Estimates, from a fitted model

Columns: ML-estimated c-axis lattice constant [ångströms]; ML-estimated Young's modulus E [GPa]; ML-estimated Debye characteristic temperature [kelvin]
erbium zirconium germanide (ErZr6Ge5) (R-3m, rhombohedral) is 10.96 180 370
ZrCd2ClC3 (P4/mbm, tetragonal) is 10.09 65 260